Surrogate-model predictions for real and hypothetical materials (not calculations):

Crystal  Symmetry  Method  Fermi velocity v_F (rms) [×10⁵ m/s]
Zr5Zn  P-62m  ML-DFT (r2SCAN)  2.76
La5Ge6Sb7Pd21  P63/mmc  ML-DFT (r2SCAN)  3.38
TbMgMo  Cmcm  ML-DFT (r2SCAN)  4.47
Sr2PdRh  R3m  ML-r2SCAN+rVV10  4.10
BaLa4S6  Cmcm  ML-r2SCAN+rVV10  3.84
GdZn3O4  P3  ML-DFT (r2SCAN)  5.15
W2Co2PtB5  Imm2  ML-DFT (r2SCAN)  3.18
Y6SrO3Zr2  C2/m  ML-DFT (r2SCAN)  2.10
Mn2NiTe6  P-31m  ML-r2SCAN+rVV10  5.12
Sr6SiNi3Ge14  Immm  ML-DFT (r2SCAN)  4.68
TiAg2Cr2  C2/m  ML-DFT (r2SCAN)  3.32
BaZn6In6  Immm  ML-DFT (r2SCAN)  8.8
Zr2Be5B4  Fmmm  ML-DFT (r2SCAN)  5.68
Sr5Rh2Bi  I4/mcm  ML-DFT (r2SCAN)  2.95
Ba3In15Sn5  P1  ML-DFT (r2SCAN)  5.33
In3Co3Bi12IrRh15  P3m1  ML-DFT (r2SCAN)  3.12
In2Sc2Au3  R-3m  ML-DFT (r2SCAN)  4.88
SrCu4Si3  P4/mmm  ML-DFT (r2SCAN)  7.66
Ta3GeTe4Se5  Cmc2_1  ML-r2SCAN+rVV10  3.52
Ba2Au6AlGe  R-3m  ML-DFT (r2SCAN)  6.50
TiNi5B2  Immm  ML-DFT (r2SCAN)  3.36
Dy7Y14ZrNbGe7  R3m  ML-DFT (r2SCAN)  1.84
La2Rh3Sn5  Ibam  ML-DFT (r2SCAN)  3.34
AgSi3  P4/mmm  ML-DFT (r2SCAN)  9.3